Estimates for ideal, clean interfaces

hexagonal ZnO(10-10)/pyroxene-type BiGaO3(100) interface by ML-r2SCAN+rVV10 → work per unit area to separate the interface into two free surfaces 1.6 J m⁻²
orthorhombic FeB(210)/rhombohedral Pd20Te7(01-12) interface by ML-r2SCAN+rVV10 → work per unit area to separate the interface into two free surfaces 2.38 J m⁻²
hexagonal ZrB2(11-20)/cubic ScSb(100) interface by ML-r2SCAN+rVV10 → work per unit area to separate the interface into two free surfaces 2.06 J m⁻²
Fd-3m LaNi2(110) on Pm-3m BaSnO3(100) by ML-r2SCAN+rVV10 (remark: this method failed a lab check: work of separation) → work per unit area to separate the interface into two free surfaces 2.98 J m⁻²
cubic LuS(100)/pyrochlore La2Sn2O7(100) interface by ML-r2SCAN+rVV10 (remark: this method failed a lab check: work of separation) → work per unit area to separate the interface into two free surfaces 3.64 J m⁻²
hexagonal ZrB2(0001)/cubic Cu3Au(110) interface by ML-r2SCAN+rVV10 → work per unit area to separate the interface into two free surfaces 3.73 J m⁻²
cubic VN(100)/cubic TaN(100) interface by ML-r2SCAN+rVV10 → work per unit area to separate the interface into two free surfaces 1.91 J m⁻²
Pa-3 PdSb2(111) on P-6m2 LiPd(0001) by ML-r2SCAN+rVV10 → work per unit area to separate the interface into two free surfaces 2.05 J m⁻²